These calculated values have been blurred a little, so none is exact

Calculations on the nearest-neighbour configuration of La occupying one Hf site and the Nb_Hf substitutional defect in baddeleyite-type HfO2 with approximate HSE06 yield a binding energy of the pair in charge state +1 of 0.26 eV.